Properties predicted by machine learning:

monoclinic AsTeSe4 (C2/m) by ML-r²SCAN+rVV10 => Young's modulus 38.8 GPa